# Properties predicted by machine learning (not simulated directly)

| crystal | symmetry | theory | result |
|---|---|---|---|
| In₅Ga₂Se | I4/mcm | ML-r2SCAN+rVV10 | atomic volume 24.2 Å3/atom |
| Mg₃Ti₃Al₂InNi₃ | P-3m1 | ML-r²SCAN | Debye characteristic temperature 451 K |